A fitted model's guesses (not calculations):

| formula | symmetry | case | theory | result |
|---|---|---|---|---|
| Fe4Co | Fmmm | (010) surface | ML-RPBE | DFT-RPBE adsorption energy E_ads of O -0.78 eV |
| FeCoP | Pnma | (100) surface | ML-r2SCAN | r²SCAN ΔE_ads(O) -0.14 eV |
| SrTb2Se4 | Pnma | (100) surface | an ML model of the study of adsorption in HSE06 (starting from r²SCAN's structures) | DFT-HSE06 adsorption energy of atomic sulfur 0.28 eV |
| GdFe3Al9 | C2/m | (021) surface | ML-r2SCAN | ΔE_H2O* (r2SCAN) -0.76 eV |
| CoRh2 | R-3m | (0001) surface | ML-RPBE | DFT-RPBE adsorption energy E_ads of N 0.10 eV |
| ZrSb | P63/mmc | (10-10) surface | ML-RPBE | E_ads of HCOO (RPBE) -2.73 eV |
| NdRhSi | Pnma | (101) surface | ML-r2SCAN | ΔE_NH3* (r2SCAN) -0.87 eV |
| La3YCdFe9Ni2 | R3m | (10-11) surface | an ML model of the study of adsorption in HSE06+D4 (starting from r²SCAN's structures) | H* adsorption energy ΔE_ads (hybrid DFT, HSE06+D4) -0.91 eV |
| Hf2Th3N4 | P-3m1 | (10-13) surface | ML-RPBE | E_ads of CO (RPBE) -2.52 eV |
| LaFe9Sn2 | I41/amd | (210) surface | ML-RPBE | E_ads of CO (RPBE) -1.66 eV |
| K3Y2SbTe6 | C2/m | (10-1) surface | an ML model of the study of adsorption in HSE06+D4 (starting from r²SCAN's structures) | energy of adsorption of CO from the D4-corrected HSE06 hybrid functional -0.59 eV |
| TbFeSi2 | P21/m | (10-1) surface | ML-RPBE | DFT-RPBE adsorption energy E_ads of H -0.35 eV |
| Ta15Cr19 | R-3c | (10-14) surface | an ML model of the study of adsorption in HSE06 (starting from r²SCAN's structures) | DFT-HSE06 adsorption energy of atomic hydrogen -1.20 eV |
| Ti2AgC | Cmcm | (110) surface | ML-BEEF-vdW, on RPBE's structures | energy of adsorption Ead of chlorine at the BEEF-vdW level -2.41 eV |
| K3SbSe4 | R3c | (11-20) surface | an ML model of the study of adsorption in HSE06 (starting from r²SCAN+rVV10's structures) | DFT-HSE06 adsorption energy of atomic oxygen 1.86 eV |
| Sr2Pb3 | P4/mbm | (111) surface | ML-RPBE | DFT-RPBE adsorption energy E_ads of H 0.11 eV |
| CoAs3 | Im-3 | (310) surface | ML-r2SCAN | r²SCAN ΔE_ads(F) -0.68 eV |
| Tm2CdPb3 | Cmmm | (101) surface | ML-RPBE | DFT-RPBE adsorption energy E_ads of H -0.10 eV |
| GeO2 | I41/amd | (101) surface | ML-r2SCAN | ΔE_H2O* (r2SCAN) -1.02 eV |
| MoFeGe | P3212 | (2-1-11) surface | an ML model of the study of adsorption in HSE06 (starting from r²SCAN's structures) | DFT-HSE06 adsorption energy of atomic hydrogen -0.96 eV |
| LaPd2N2 | I4/mmm | (103) surface | an ML model of the study of adsorption in HSE06+D4 (starting from r²SCAN's structures) | H* adsorption energy ΔE_ads (hybrid DFT, HSE06+D4) -0.81 eV |
| NiSn | P63/mmc | (10-10) surface | ML-r2SCAN | ΔE_OH* (r2SCAN) -0.17 eV |
| IrPt3Si2 | Cm | (110) surface | ML-r2SCAN | ΔE_CH3* (r2SCAN) 0.12 eV |
| YV2Pd9 | P4/mmm | (001) surface | ML-RPBE | DFT-RPBE adsorption energy E_ads of C 2.41 eV |
| W6VReSi16 | Pmma | (001) surface | ML-RPBE | E_ads of COOH (RPBE) -0.97 eV |
| Fe4Ba5B | P1 | (001) surface | an ML model of the study of adsorption in HSE06+D4 (starting from r²SCAN's structures) | energy of adsorption of CH3 from the D4-corrected HSE06 hybrid functional 0.22 eV |
| ErSi | Pnma | (012) surface | ML-RPBE | DFT-RPBE adsorption energy E_ads of N -0.92 eV |
| PuPd3Se4 | Pm-3n | (211) surface | ML-RPBE | DFT-RPBE adsorption energy E_ads of N 1.52 eV |
| YPd2Sn | Fm-3m | (110) surface | ML-BEEF-vdW, on RPBE's structures | energy of adsorption Ead of oxygen at the BEEF-vdW level -1.39 eV |
| TiCr2As6 | P6222 | (10-12) surface | ML-RPBE | DFT-RPBE adsorption energy E_ads of N 0.24 eV |
| NiMnSe2 | P-3m1 | (20-21) surface | ML-RPBE | DFT-RPBE adsorption energy E_ads of C 3.99 eV |
| DyNi2B2C | I4/mmm | (100) surface | ML-RPBE | DFT-RPBE adsorption energy E_ads of N -0.78 eV |